Predictions of a model fitted to DFT for possibly hypothetical materials (not simulated directly).

With ML-DFT (r2SCAN), we obtain for the Mo impurity in Ir at T = 750 K a free energy of solute segregation to grain boundaries of -0.1 eV.

Calculations on the S impurity in Au at T = 500 K with ML-DFT (r2SCAN) yield a free energy of solute segregation to grain boundaries of -0.7 eV.

Calculations on the Ba impurity in Mo at T = 700 K with ML-DFT (r2SCAN) yield a free energy of solute segregation to grain boundaries of -2.5 eV.

With ML-DFT (r2SCAN), we obtain for the Re impurity in Ti at T = 700 K a free energy of solute segregation to grain boundaries of -0.4 eV.